1. monoclinic NiSeO2 in #5: ML-r2SCAN+U+rVV10 energy separation to the next conduction band of the same spin 0.17 eV
2. Ge10H10Cl4RuN2 in C2/c: ML-r2SCAN+rVV10 energy separation to the next conduction band of the same spin 0.04 eV
3. hexagonal RbCoOSe in #186: ML-r2SCAN energy separation to the next conduction band of the same spin 0.01 eV
4. rhombohedral chromium ruthenium fluoride (CrRuF6) in #148: ML-r2SCAN energy separation to the next conduction band of the same spin 0.54 eV
5. monoclinic copper zinc nickel oxide (CuZn7Ni8O16) in #12: ML-r2SCAN+U energy separation to the next conduction band of the same spin 1.69 eV
6. monoclinic CuRhAsO6 in #9: ML-r2SCAN+U energy separation to the next conduction band of the same spin 0.02 eV
7. monoclinic Ni(NH3)4(SeCN)2 in #12: ML-r2SCAN+rVV10 energy separation to the next conduction band of the same spin 0.14 eV
8. monoclinic barium nickel oxide (BaNi4O8) in #12: ML-r2SCAN+U energy separation to the next conduction band of the same spin 0.09 eV
9. tetragonal dysprosium copper gadolinium oxide (DyCu3Gd4O12) in #119: ML-r2SCAN+U energy separation to the next conduction band of the same spin 0.16 eV
10. Tl2Ag2NpS4 in C2/m: ML-r2SCAN energy separation to the next conduction band of the same spin 0.04 eV
11. rhombohedral Ni2CuTi3(PO4)6 in #146: ML-r2SCAN+U energy separation to the next conduction band of the same spin 0.21 eV
12. monoclinic silver cesium plutonium fluoride (Ag2CsPuF6) in #14: ML-r2SCAN energy separation to the next conduction band of the same spin 0.80 eV
13. monoclinic Sr2Ni(SeO3)2Br2 in #14: ML-r2SCAN+U energy separation to the next conduction band of the same spin 0.00 eV
14. Cs2Tl2UTe4 in C2/m: ML-r2SCAN+rVV10 energy separation to the next conduction band of the same spin 0.13 eV
15. ScCrO2Br2 in Pmm2: ML-r2SCAN+U+rVV10 energy separation to the next conduction band of the same spin 0.41 eV
16. Ag6CoF8 in P-31m: ML-r2SCAN energy separation to the next conduction band of the same spin 1.99 eV
17. CaLuReO6 in P31c: ML-r2SCAN energy separation to the next conduction band of the same spin 0.04 eV
18. monoclinic europium tin bromide (EuSnBr4) in #5: ML-r2SCAN+rVV10 energy separation to the next conduction band of the same spin 0.48 eV
19. triclinic Pb4Co3FeGe8O24 in #1: ML-r2SCAN+U energy separation to the next conduction band of the same spin 0.17 eV
20. triclinic Cr2Zr3Sb(PO4)6 in #1: ML-r2SCAN+U energy separation to the next conduction band of the same spin 0.14 eV
21. Cr2Co2GePbO8 in P-1: ML-r2SCAN+U energy separation to the next conduction band of the same spin 0.06 eV
22. SrV2F12 in C2/c: ML-r2SCAN+U energy separation to the next conduction band of the same spin 0.00 eV
23. monoclinic C8H7Co2O6Cr in #9: ML-r2SCAN+rVV10 energy separation to the next conduction band of the same spin 0.00 eV
24. monoclinic lithium rubidium iridium fluoride (LiRbIrF6) in #15: ML-r2SCAN energy separation to the next conduction band of the same spin 0.00 eV
25. rhombohedral Ni(OH)F in #160: ML-r2SCAN+U+rVV10 energy separation to the next conduction band of the same spin 0.58 eV
26. monoclinic CaVP2O7 in #14: ML-r2SCAN+U energy separation to the next conduction band of the same spin 0.29 eV
27. monoclinic actinium cobalt palladium oxide (Ac2CoPdO6) in #14: ML-r2SCAN+U energy separation to the next conduction band of the same spin 0.03 eV
28. tetragonal hafnium molybdenum oxide (Hf2MoO6) in #136: ML-r2SCAN+U energy separation to the next conduction band of the same spin 0.03 eV
29. cubic bismuth manganese hydride (BiMn3H8) in #212: ML-r2SCAN+U energy separation to the next conduction band of the same spin 0.10 eV
30. monoclinic rubidium calcium vanadium chloride (Rb2CaVCl6) in #12: ML-r2SCAN+U+rVV10 energy separation to the next conduction band of the same spin 0.06 eV
31. DyTi4V3Zn2Cu3O20 in P1: ML-r2SCAN+U energy separation to the next conduction band of the same spin 0.04 eV
32. tetragonal SrCaMnTiO6 in #99: ML-r2SCAN+U+rVV10 energy separation to the next conduction band of the same spin 0.34 eV